Calculated results with some random noise added

diamond cubic Si, extra, interstitial Cr atom beside Ga replacing a Si atom by approximate HSE06 -> CBM-referenced depth of ε(+1/0) 1.05 eV
C-type Y2O3, nearest-neighbor pair of a vacant Y site and N on the O site by approximate HSE06 (remark: N_O–v_Y(-4) may not be converged) -> pair binding energy for a Fermi level at the conduction band's bottom -1.63 eV
rutile GeO2 [P42/mnm], Ga at a site normally held by Ge adjacent to an extra H atom between lattice sites by approximate HSE06 -> binding energy with the Fermi level at the valence band's top -0.02 eV
monoclinic ZrO2 [P21/c], nearest-neighbor pair of a vacant Zr site and Cl substituting for O by approximate HSE06 (remark: Cl_O–v_Zr(+1) can rearrange into a lower defect; the host may rearrange around Cl_O–v_Zr(+1); Cl_O–v_Zr can rearrange into a lower defect; the host may rearrange around v_Zr(0); v_Zr can rearrange into a lower defect) -> defect-pair binding energy for Cl_O(+1) + v_Zr(0) → Cl_O–v_Zr(+1) 1.77 eV
Hf0.5Zr0.5O2 in hafnia's polar orthorhombic form, with Hf and Zr in alternate (001) planes, La on Zr's site next to W on Hf's site by approximate HSE06 -> binding energy (positive if they attract) (between neutral defects) 2.79 eV
monoclinic HfO2 [P21/c], Y occupying one Hf site and substitutional Sc on the Hf site on neighbouring sites by approximate HSE06 -> 0/-2 thermodynamic level below the CBM 4.16 eV
α-quartz SiO2, N on the O site by approximate HSE06 -> thermodynamic charge transition level (0/-1) from the valence band 3.81 eV
wurtzite AlN, Si substituting for Al paired with a single N vacancy at nearest-neighbour distance by approximate HSE06 (remark: Si_Al–v_N(-4) may not be converged) -> fixed-charge binding energy for Si_Al(-1) + v_N(-2) + e⁻ → Si_Al–v_N(-4) 2.48 eV
hafnon, HfSiO4, B on Si's site next to N on O's site by approximate HSE06 (remark: B_Si–N_O(+4) has rearranged away from the named sites; N_O(+5) may not be converged; the host may rearrange around N_O(+5)) -> binding energy (positive if they attract) (Fermi level at the valence band's top) 2.66 eV
bixbyite In2O3, nearest-neighbor pair of Mo in place of one In atom and substitutional F on the O sublattice by approximate HSE06 -> binding energy evaluated at mid-gap -1.23 eV
Si2N2O, interstitially diffusing Zn in the +2 charge state, orthorhombic by approximate r2SCAN -> long-range migration barrier (along [0 0 1]) 0.57 eV
beta-Ga2O3 [C2/m], complex of indium replacing a gallium atom and substitutional nitrogen on the oxygen sublattice by approximate HSE06 (remark: In_Ga–N_O(+5) can rearrange into a lower defect; the host may rearrange around In_Ga–N_O(+5); In_Ga–N_O(+5) may not be converged) -> association energy for In_Ga(0) + N_O(+4) + h⁺ → In_Ga–N_O(+5) -1.22 eV
4H-SiC, V_C defect and the Al_Si substitutional defect side by side by approximate HSE06 -> ε(+1/0) − E_V 2.28 eV
CaF2 [Fm-3m], vacancy of Ca next to a vacancy of F by approximate HSE06 -> -1/-2 level, VBM-referenced 8.93 eV
rutile SnO2 [P42/mnm], Zn on Sn's site next to a vacancy of O by approximate HSE06 -> binding energy of the +1 complex 1.76 eV
α-Al2O3, interstitial H by approximate HSE06 -> +1/-1 thermodynamic level (from VBM) 5.64 eV
zinc-blende GaAs, Cu on Ga's site next to N on As's site by approximate HSE06 -> equilibrium binding energy at mid-gap -0.04 eV
ZnTe [F-43m], interstitially diffusing Na in the +1 charge state, zinc-blende by approximate r2SCAN -> diffusion barrier (in all three dimensions) 0.83 eV
zircon-type ZrSiO4, one P atom in place of a host Si atom with substitutional P on the Si site as its nearest neighbour by approximate HSE06 -> ε(+2/0) above the valence band maximum 5.38 eV
wurtzite ZnO [P63mc], Mg on Zn's site next to a vacancy of Zn by approximate HSE06 -> binding energy evaluated at the valence band's top -0.19 eV